Values estimated by a neural network for known or invented materials (not calculations)

Calculations on Ta2C(0001) on top of InAs(110) with ML-r²SCAN+rVV10 with HSE06 band edges (remark: this method failed a lab check) yield a Schottky barrier Φ_n of -0.51 eV. With ML-HSE06 with spin–orbit coupling, we obtain for the GaAs0.5Sb0.5/In0.8125Al0.1875As heterojunction grown on Al0.625Ga0.375Sb(001) (remark: this method failed a lab check) a valence-band offset (GaAs0.5Sb0.5 minus In0.8125Al0.1875As) of 0.49 eV. With ML-r²SCAN+rVV10 with HSE06 band edges, we obtain for Cu(001) on ZnAl2O4(001) (spinel structure) a Schottky barrier Φ_n of 2.42 eV. With ML-r²SCAN, we obtain for KRbCuH6Ir (P21) a CBM effective mass of 0.90 m_e. With ML-r²SCAN+rVV10 with HSE06 band edges, we obtain for the CuRhO2(01-12)/BaSe3(100) heterojunction a valence-band offset (CuRhO2 minus BaSe3) of -0.01 eV. Calculations on In5GaS7 (P21/m) with ML-r²SCAN+rVV10 yield an average linear thermal expansivity at T = 300 K of 14.3 ppm/K. With ML-r²SCAN, we obtain for the (4-3-11) surface of MnAl12 (R-3) a NH2 adsorption energy (r2SCAN) of -0.87 eV. Calculations on amorphous 87.6SiO2-6.7B2O3-5.6Y2O3 (mol%) with ML-r²SCAN+rVV10 (remark: a learned potential made the glass) yield a formation energy E_f of -2.99 eV/atom. Calculations on CsMgSb (P4/nmm) with ML-r²SCAN (remark: without LO-TO splitting) yield a highest-frequency Γ mode without LO–TO splitting of 252 cm-1. Calculations on the point defect V_Y in CaY2O4 (Cmcm) with ML-HSE06 (remark: further charges may be stable) yield a trap level E_t − E_v (+/0) of 0.97 eV. With ML-r²SCAN with hybrid band edges, we obtain for the interface between a-Ti0.9Sc0.1O1.95 and GaN (remark: a learned potential made the glass; this method failed a lab check) a conduction band offset (Ti0.9Sc0.1O1.95 minus GaN) of 0.66 eV. With ML-r²SCAN, we obtain for Co2CuSnGe (Pmma) a K_0 of 148 GPa. With ML-r²SCAN, we obtain for MnZr3S6 (Cmc21) (remark: without LO-TO splitting) a highest-frequency Γ mode without LO–TO splitting of 368 cm-1. With ML-r²SCAN+rVV10, we obtain for a ZrN(100) contact to ML WSi2N4 an ideal work of separation (unrelaxed) of 0.61 J m⁻². Calculations on the Rh(111)–ZnWO4(010) interface with ML-r²SCAN+rVV10 with HSE06 band edges yield a Schottky barrier Φ_n of 0.81 eV. With ML-HSE06 with spin–orbit coupling, we obtain for the Hg0.5Mg0.5Se0.125Te0.875/CdSe0.1875Te0.8125 heterojunction grown on In0.75Al0.25Sb(110) (remark: this method failed a lab check) a conduction-band offset (CdSe0.1875Te0.8125 minus Hg0.5Mg0.5Se0.125Te0.875) of 0.09 eV. With ML-r²SCAN+rVV10, we obtain for GaSi3N5 (P212121) a shear elastic modulus of 122 GPa. With ML-r²SCAN, we obtain for CaYAl2Ta4O12 (Pmmm) (remark: without LO-TO splitting) a highest-frequency Γ mode without LO–TO splitting of 788 cm-1. Calculations on Zr5Al3C(0001) on top of B6As(01-12) with ML-r²SCAN+rVV10 with HSE06 band edges (remark: this method failed a lab check) yield a Schottky barrier Φ_n of 1.10 eV. With ML-r²SCAN with HSE06 band edges, we obtain for Zn on Sr's site in Sr6ScAl(BO3)6 (R-3) (remark: further charges may be stable) a trap level E_t − E_v (0/-) of 5.45 eV. Calculations on a-C54Y25Mo21 with ML-r²SCAN (remark: a learned potential made the glass; the modulus is about 15% above a fully relaxed glass's) yield a Young's modulus (Y) of 126 GPa. Calculations on the Al(Ir) alloy at 450 K with ML-r²SCAN yield a GB segregation free energy of -0.63 eV. Calculations on the point defect Zn_i in BaHo2CuO5 (Pnma) with ML-r²SCAN with HSE06 band edges (remark: further charges may be stable; 4f levels left out) yield a trap level E_t − E_v (+/0) of 2.74 eV. With ML-HSE06, we obtain for a (0 2 1)-oriented MoO3 surface (Pbcn) (from the bulk band edges) an ionisation energy of 9.37 eV. Calculations on PtAu3Ga2 (P4/mmm) with ML-r²SCAN yield a K_0 of 142 GPa. Calculations on a (1 1 0)-oriented Zr3PtAl2C surface (Fd-3m) with ML-PBEsol yield a specific surface energy of 2.24 J m⁻². Calculations on a neutral Sr vacancy in Sr4AgGa3 (Pmm2) (Sr-rich) with ML-r²SCAN yield a defect formation energy of 1.94 eV. With ML-HSE06 with spin–orbit coupling, we obtain for the ZnTe/In0.625Al0.1875Ga0.1875As0.125Sb0.875 heterojunction grown on GaSb(001) (remark: this method failed a lab check) a conduction-band offset (In0.625Al0.1875Ga0.1875As0.125Sb0.875 minus ZnTe) of -0.76 eV. Calculations on the (001) surface of Sr7CaAl4Au12 (Pmm2) with ML-r²SCAN yield a specific surface energy of 0.62 J m⁻². Calculations on RbCuPaTe3 (Cmcm) with ML-r²SCAN+rVV10 yield a formation enthalpy of -0.98 eV/atom. With ML-r²SCAN+rVV10, we obtain for BaMgPb11 (C2/m) an estimated bandgap of 0.00 eV. Calculations on a Cu3Au(111) contact to ML TiS3 with ML-r²SCAN+rVV10 yield an ideal work of separation (unrelaxed) of 1.04 J m⁻².